# Machine-learning estimates for known or invented materials (not calculations)

Within ML-r2SCAN meta-GGA, In2GaRh15Se3 (No. 123) is found to have a Debye temperature θD of 352 K.
Within ML-r2SCAN meta-GGA, CuGe4TePdAu5 (No. 166) is found to have a cohesive energy with SOC of 3.6 eV atom⁻¹.
ScTiCu2 (No. 123) was studied in ML-r2SCAN meta-GGA, where its Poisson's ratio (μ) equals 0.33.
Zr3AuAg2 (No. 123) was studied in ML-r2SCAN meta-GGA, where its reflectance at 633 nm equals 59 %.
Y2Sc3Si3PdPt4 (No. 38) was studied in ML-r2SCAN meta-GGA (remark: probably metallic, and in good metals electrons carry most of the heat), where its minimum phonon thermal conductivity equals 0.8 W m-1 K-1.
Na3CoH6 (No. 62) was studied in ML-r2SCAN shifted to the HSE06 gap, where its predicted absorption threshold measured from the band-gap energy equals 0.39 eV.
Within ML-r2SCAN meta-GGA, La2AuPtZn4 (Amm2) is found to have a ħω of the lowest plasmon of 12 eV.
Within ML-r2SCAN meta-GGA, Cu2CdGeTeS3 (No. 8) is found to have a piezoelectric voltage constant g33 maximized over crystal orientation of 29 mV m/N.